Values estimated by a neural network (not calculations)

Compound; Space group; Method; Interband ε2 (1.25 eV)
Rh4Cu2GaGe; P4/mmm; ML-r2SCAN; 20.9
YHfPt4Ga2; P-6m2; ML-r2SCAN; 21.2
Ga6Ir6Rh5S13; P4/mmm; ML-r2SCAN; 10.3
La8Sc3Au2; Cmmm; ML-r2SCAN; 37.2
Nb3Mo4C3S3; Fd-3m; ML-r2SCAN; 39.0
Zr2AgGa2; C2/m; ML-r2SCAN; 27.4
HfTi4Pd5; P4/mmm; ML-r2SCAN; 27.8
Sr3TiGe5Pt5; Pmmm; ML-r2SCAN; 26.1